# Estimates from a network trained on simulations for possibly hypothetical materials

PbTiO3/LaLu0.5Al0.5O3 heterojunction (substrate: SrSnO3(001)) by an ML model of a dielectric-dependent hybrid + spin-orbit coupling (remark: this method failed a lab check) => E_v(PbTiO3) - E_v(LaAl0.5Lu0.5O3) 0.92 eV